All values below are estimates from a machine-learned model of what the named method would give, not calculations or measurements. Some random noise has been added.

The predicted relaxed film-substrate work of separation for the interface between Ag (001) and Al-terminated Ti2AlN (0001) containing B at a coverage of 0.45 ML (remark: not checked against measurements), using ML-r²SCAN, is about 1.17 J m-2.
With ML-r²SCAN, the work of separation (relaxed separated slabs minus the joined interface, per unit area, with the impurity on its preferred side) for a film of Au (111) on OsO2 (110) with 2.1 atoms/nm² of C at the interface (remark: not checked against measurements) is about 0.4 J m-2.
For NiAl (110) on WB (110) with N at 2.7 atoms per nm² between them (remark: this method has passed no lab check, and failed one on pairs that react), the relaxed work of separation expected from ML-r²SCAN+rVV10 is about 2.7 J m-2.
ML-r²SCAN+rVV10 | the Ag (111)/tetragonal zirconia-structured ZrO2 (001) interface after the addition of B impurities at 8.5e14 cm⁻² (remark: this method failed a lab check: a work of adhesion's change between two substrates) | work of adhesion (energy per area to part the interface into relaxed surfaces, leaving the impurity where the energy is lower) | 0.8 J m-2
At the ML-r²SCAN+rVV10 level, the work of separation (relaxed separated slabs minus the joined interface, per unit area, with the impurity on its preferred side) for Co (0001) in contact with quartz-structured SiO2 (0001) across an interface containing Cr at an areal density of 4.9 nm^-2 (remark: this method failed a lab check: a work of adhesion's change between two substrates) is 0.82 J m-2.
Note on an overlayer of Mo (110) on Sr-terminated SrHfO3 (010) with 0.89 ML of O at the buried interface (remark: this method failed a lab check: a work of adhesion's change between two substrates): relaxed separation work with ML-r²SCAN+rVV10 is 1.1 J m-2.
For the separation energy per unit area (after relaxation, impurity kept on the side that minimizes the energy) for a film of Cr (110) on β-silicon nitride-structured Si3N4 (10-10) with C impurities at 6.3e14 cm⁻² at the interface (remark: not checked against measurements), the ML-r²SCAN value is 2.1 J m-2.
Using ML-r²SCAN+rVV10, we find that the impurity-modified work of separation for the La (111)/Ti2N (101) junction incorporating an amount of O equivalent to 1.67 ML (remark: this method has passed no lab check, and failed one on pairs that react) is 2.45 J m-2.
For the work of separation (relaxed separated slabs minus the joined interface, per unit area, with the impurity on its preferred side) of the Ag (111)-on-Ti5Si3 (10-10) interface carrying a sheet density of 9.9e14 Cl atoms per cm² (remark: not checked against measurements), ML-r²SCAN yields 0.5 J m-2.
Modelling a film of Ag (111) on Nb2O5 (111) with 3.0e14 atoms/cm² of P at the interface (remark: this method failed a lab check: a work of adhesion's change between two substrates) with ML-r²SCAN+rVV10, one finds that the interfacial work of separation (both surfaces relaxed, impurity retained by the one that binds it more strongly) is 0.70 J m-2.
The work of separation (relaxed, with the impurity staying on whichever surface gives the lower energy) obtained with ML-r²SCAN for a layer of Al (001) on a substrate of C54-structured TiSi2 (111) with F at 3/4 monolayer coverage sandwiched between them (remark: not checked against measurements) is about 0.4 J m-2.
Our ML-r²SCAN+rVV10 estimate of the relaxed work of separation (impurity left on the energetically preferred surface) for the Co (0001)/ScPO4 (100) junction incorporating Mn at 2.6 atoms per nm² (remark: this method failed a lab check: a work of adhesion's change between two substrates) is about 0.7 J m-2.
ML-r²SCAN puts the work of separation for the In (101)/Hf-terminated SrHfO3 (101) boundary decorated with 4.5 atoms of F per square nanometre (remark: not checked against measurements) at 1.1 J m-2.
For AlF3 (11-20) coated with Au (111), with a sheet density of 4.3e14 H atoms per cm² at the boundary (remark: this method failed a lab check: a work of adhesion's change between two substrates), we find the ML-r²SCAN+rVV10 work of adhesion (energy per area to part the interface into relaxed surfaces, leaving the impurity where the energy is lower) to be 0.27 J m-2.
The ML-r²SCAN+rVV10 work of separation after relaxation for Co (0001) on Mo2C (101) with 1.4e15 atoms/cm² of B where the two meet (remark: this method has passed no lab check, and failed one on pairs that react) is 4.1 J m-2.
